Surrogate-model predictions

1. YbHg(100)/CuAlS₂(101) interface: ML-estimated r²SCAN+rVV10 (remark: this method failed a lab check: work of separation) ideal work of separation 1.83 J/m2
2. SrRuO₃(100)/LaTaO₄(100) interface: ML-estimated r²SCAN+rVV10 (remark: this method failed a lab check: work of separation) ideal work of separation 1.92 J/m2
3. P63/mcm Ti5Si3(10-11) on P63/mmc PdTe(0001): ML-estimated r²SCAN+rVV10 ideal work of separation 3.71 J/m2
4. BAs(110)/Sr₂Si(100) interface: ML-estimated r²SCAN+rVV10 ideal work of separation 0.94 J/m2
5. MnSe(100)/Si(100) interface: ML-estimated r²SCAN+rVV10 ideal work of separation 1.37 J/m2
6. Ti(0001)/ZnGeO₃(0001) interface: ML-estimated r²SCAN+rVV10 (remark: this method failed a lab check: work of separation) ideal work of separation 2.46 J/m2
7. ZnSnP₂(100)/KNiF₃(100) interface: ML-estimated r²SCAN+rVV10 ideal work of separation 0.6 J/m2
8. AgMg(110)–diamond-structured C(111) interface: ML-estimated r²SCAN+rVV10 (remark: this method failed its lab check) ideal work of separation 1.01 J/m2
9. Ar(110)/BaZnF₄(010) interface: ML-estimated r²SCAN+rVV10 ideal work of separation 0.12 J/m2
10. TaS₃(102̄)/Ni₂In₃(101̄0) interface: ML-estimated r²SCAN+rVV10 ideal work of separation 0.82 J/m2
11. Ti(0001)–CoSi(001) interface: ML-estimated r²SCAN+rVV10 (remark: this method has passed no lab check, and failed one on pairs that react) ideal work of separation 4.62 J/m2
12. Fd-3m Si(111) on R-3m TlSbTe2(0001): ML-estimated r²SCAN+rVV10 ideal work of separation 0.74 J/m2